Surrogate-model predictions for known or invented materials (not calculations).

| crystal | space group | system | theory | remark | result |
|---|---|---|---|---|---|
| amorphous Ta0.77Zr0.14Nb0.09O2.43 | - | - | ML-r2SCAN+rVV10 | a learned potential made the glass | Young's modulus 94 GPa |
| PdIrSi2 | Pmc2_1 | Ir vacancy diffusion, path: the easiest | ML-r2SCAN on a learned potential's paths | - | migration barrier 2.88 eV |